Calculated results with some random noise added

With approximate HSE06, we obtain for a single Au atom replacing Si and the Al_Si substitutional defect on neighbouring sites in silicon a transition level above valence band (0/-1) of 0.72 eV.